formula	symmetry	system	functional	surface energy [J m-2]
Ir-In compound IrIn2	P21/c	(010) facet	ML-DFT-r2SCAN	1.13
Er9Fe10Sn10	Immm	(012) surface	ML-DFT-r2SCAN	1.29
Co1 Nb2 P1 Si4 Ta1(111) surface	P4/mbm	-	ML-DFT-r2SCAN	2.00
Ba3 N1 O4 P1(100) surface	P21/c	-	ML-DFT-r2SCAN	0.60
Ba1 Sb2 Te4(121) surface	Pnma	-	ML-DFT-r2SCAN	0.28
La-V-Al compound LaVAl2	Pmma	(102) facet	ML-DFT-r2SCAN	1.24
thorium tin germanide ThSnGe	Cmcm	(001) facet	ML-r2SCAN+rVV10	1.23
lithium gallium selenide LiGaSe2	P-4m2	(118) facet	ML-r2SCAN+rVV10	0.59
Ta4Pt3	I4/mmm	(110) surface	ML-DFT-r2SCAN	2.23
Hf3 S1 Se5(2-1-13) surface	P31m	-	ML-r2SCAN+rVV10	0.55
O4 Sb1 Sc1(100) surface	I41md	-	ML-DFT-r2SCAN	1.13
Ga1 Ge3 S4(0001) surface	P-6m2	-	ML-DFT-r2SCAN	0.04
Cu-Zn-Ga compound Cu4Zn4Ga	I4/mmm	(301) facet	ML-DFT-r2SCAN	1.11
B2 N3 Sc1(100) surface	Cmc21	-	ML-DFT-r2SCAN	1.31
Zr7Nb20Ga7Cu29Pt	R3m	(11-20) surface	ML-DFT-r2SCAN	2.13
NaBe4P3	R-3m	(10-14) surface	ML-DFT-r2SCAN	0.48
Gd4Ti3O12	P-1	(111) surface	ML-DFT-r2SCAN	0.93
sodium mercury antimonide NaHgSb	P63/mmc	(10-13) facet	ML-r2SCAN+rVV10	0.42
tantalum silicide TaSi	C2/m	(20-1) facet	ML-DFT-r2SCAN	2.05
potassium tin copper telluride KSnCu2Te4	I4mm	(102) facet	ML-DFT-PBEsol	0.27
YRhAl4Ge2	R-3m	(01-15) surface	ML-DFT-r2SCAN	1.13
C13H10N4O(100) surface	P-1	-	ML-r2SCAN+rVV10	0.13
ordered Rb1.5K0.5TlH3(0001) surface	P-3m1	-	ML-DFT-r2SCAN	0.17
rubidium barium indium phosphide RbBaInP2	C2/m	(31-2) facet	ML-r2SCAN+U	0.37
Hf-Pd-La compound Hf2Pd16La	R3m	(01-11) facet	ML-DFT-r2SCAN	1.62
nickel sulfide Ni5S	C2/m	(11-2) facet	ML-DFT-r2SCAN	1.36
Ni6 S2 Sb7 Te3 Y6(001) surface	I4mm	-	ML-DFT-r2SCAN	0.26
scandium silicide ScSi4	P-3m1	(0001) facet	ML-DFT-r2SCAN	1.05
zirconium molybdenum silicide Zr12MoSi3	Pmmm	(114) facet	ML-DFT-r2SCAN	1.80
CsRbZnF5	Pmmm	(010) surface	ML-DFT-r2SCAN	0.25
Nb-Fe compound NbFe	R-3m	(10-11) facet	ML-DFT-r2SCAN	2.65
Al1 Bi1 Ge1(100) surface	Cc	-	ML-DFT-r2SCAN	0.47